| Crystal | Functional | Valence band offset ΔE$_v$ (positive if lower in the substrate) [eV] |
|---|---|---|
| cubic ZnTe(110)/hexagonal CuAlO$_2$(10$\bar{1}$0) heterointerface | ML-r2SCAN+rVV10 with HSE06 band edges | 1.16 |
| C2/c YNbO4(22-1) on Pnma ScGaO3(100), fit 2 | ML-r2SCAN+rVV10 with HSE06 band edges | 0.08 |
| tetragonal Ba$_2$CaWO$_6$(001)/cubic BaSnO$_3$(100) heterointerface, coincidence cell 2 | ML-r2SCAN+rVV10 with HSE06 band edges | -0.10 |
| TiO$_2$(100) [P4$_2$/mnm]/rhombohedral CsICl$_2$(01$\bar{1}$2) heterointerface | ML-r2SCAN+rVV10 with HSE06 band edges | -1.07 |